Estimated by a model fitted to DFT

{"formula": "VC(110) (rock salt type)–CoAl(110) interface", "xc": "estimated r2SCAN+rVV10", "remark": "this method has passed no lab check, and failed one on pairs that react", "interface separation energy [J m⁻²]": 4.29}
{"formula": "W(100) [Pm-3n] grown on hexagonal Be(10-10)", "xc": "estimated r2SCAN+rVV10", "work of separation per unit area [J m⁻²]": 4.96}
{"formula": "P6/mmm HfB2(10-11) on Pm-3m ScPt3(110)", "xc": "estimated r2SCAN+rVV10", "work of separation per unit area [J m⁻²]": 4.53}
{"formula": "hexagonal Be(10-11) grown on cubic Nb(111)", "xc": "estimated r2SCAN+rVV10", "work of separation per unit area [J m⁻²]": 3.96}
{"formula": "orthorhombic Y3Ge5(001) grown on cubic Ag3PO4(110)", "xc": "estimated r2SCAN+rVV10", "remark": "this method failed a lab check: work of separation", "work of separation per unit area [J m⁻²]": 1.56}
{"formula": "Pm-3m LaCd(110) on I4/m Zr5Te4(100)", "xc": "estimated r2SCAN+rVV10", "work of separation per unit area [J m⁻²]": 1.17}
{"formula": "hexagonal V2GaC(0001) grown on orthorhombic BaSiN2(010)", "xc": "estimated r2SCAN+rVV10", "remark": "this method failed a lab check: work of separation", "work of separation per unit area [J m⁻²]": 0.71}
{"formula": "hexagonal Hf5Ge3(10-10) grown on cubic ZnAl2O4(110)", "xc": "estimated r2SCAN+rVV10", "remark": "this method failed a lab check: work of separation", "work of separation per unit area [J m⁻²]": 2.55}
{"formula": "tetragonal TaTe4(100) grown on tetragonal MoO2(100)", "xc": "estimated r2SCAN+rVV10", "work of separation per unit area [J m⁻²]": 0.35}
{"formula": "TaN(10−11) (ε-TaN structure)–Pt3Sn(111) interface", "xc": "estimated r2SCAN+rVV10", "remark": "this method has passed no lab check, and failed one on pairs that react", "interface separation energy [J m⁻²]": 3.05}
{"formula": "YAlO3(010) (orthorhombic perovskite type)–Re(0001) interface", "xc": "estimated r2SCAN+rVV10", "remark": "this method failed a lab check: a work of adhesion's change between two substrates", "interface separation energy [J m⁻²]": 2.03}
{"formula": "Fm-3m ScSe(100) on P6/mmm TaB2(10-12)", "xc": "estimated r2SCAN+rVV10", "work of separation per unit area [J m⁻²]": 2.07}
{"formula": "Pd-ended PdCoO2(0001) (delafossite type)–CuAu(101) interface", "xc": "estimated r2SCAN+rVV10", "remark": "this method has passed no lab check, and failed one on pairs that react", "interface separation energy [J m⁻²]": 3.7}
{"formula": "orthorhombic YGe3(010) grown on cubic Ag(111)", "xc": "estimated r2SCAN+rVV10", "work of separation per unit area [J m⁻²]": 2}
{"formula": "cubic ZrN(100) grown on tetragonal Ti5Si4(001)", "xc": "estimated r2SCAN+rVV10", "work of separation per unit area [J m⁻²]": 2.91}
{"formula": "tetragonal V3S(101) grown on orthorhombic SrSn(010)", "xc": "estimated r2SCAN+rVV10", "work of separation per unit area [J m⁻²]": 1.27}
{"formula": "rhombohedral LiRhO2(10-14) grown on tetragonal Ba3In2O6(001)", "xc": "estimated r2SCAN+rVV10", "work of separation per unit area [J m⁻²]": 1.16}
{"formula": "orthorhombic ScSi(001) grown on orthorhombic Sr2Sn(100)", "xc": "estimated r2SCAN+rVV10", "remark": "this method failed a lab check: work of separation", "work of separation per unit area [J m⁻²]": 1.16}
{"formula": "orthorhombic W2C(010) grown on hexagonal MgTe(10-10)", "xc": "estimated r2SCAN+rVV10", "remark": "this method failed a lab check: work of separation", "work of separation per unit area [J m⁻²]": 1.78}
{"formula": "orthorhombic SiSe2(010) grown on tetragonal LaOCl(001)", "xc": "estimated r2SCAN+rVV10", "work of separation per unit area [J m⁻²]": 0.38}
{"formula": "Ta2C(0001) (anti-CdI2 type)–Tl(0001) interface", "xc": "estimated r2SCAN+rVV10", "remark": "this method has passed no lab check, and failed one on pairs that react", "interface separation energy [J m⁻²]": 2.28}
{"formula": "hexagonal AuSn(0001) grown on cubic PrB6(111)", "xc": "estimated r2SCAN+rVV10", "work of separation per unit area [J m⁻²]": 1.43}
{"formula": "orthorhombic PtSi(100) grown on tetragonal CaCrO4(110)", "xc": "estimated r2SCAN+rVV10", "remark": "this method failed a lab check: work of separation", "work of separation per unit area [J m⁻²]": 1.22}
{"formula": "Cmcm ScSi(010) on Pbam Ru5Si3(110)", "xc": "estimated r2SCAN+rVV10", "work of separation per unit area [J m⁻²]": 4.21}